Values estimated by a neural network for materials that may not exist (not first-principles results)

ML-r2SCAN run on Hf(SeO3)2 (P21/c), O and Se on each other's sites, charge: 0 finished: total energy change on exchanging the positions of two nearby atoms = 6.44 eV
ML-r2SCAN run on RuZr3 (P4/mmm), single Zr ↔ Ru site swap, charge: 0 finished: total energy change on exchanging the positions of two nearby atoms = 1.54 eV
ML-r2SCAN run on Pd2Y2La3 (C2/m), single La ↔ Y site swap, charge: 0 finished: total energy change on exchanging the positions of two nearby atoms = 0.07 eV
ML-r2SCAN run on La3SiN2 (Cmcm), single La ↔ Si site swap, charge: 0 finished: total energy change on exchanging the positions of two nearby atoms = 4.27 eV